# A fitted model's guesses for possibly hypothetical materials

formula, space group, method, result
orthorhombic In1 Mg2 Sc1, "Cmcm, No. 63", ML-DFT (r2SCAN), room-temperature resistivity 24.8 μΩ-cm
hexagonal Co3 Si1 Ti2, "P63/mmc, No. 194", ML-DFT (r2SCAN), free-carrier plasma frequency 3.22 eV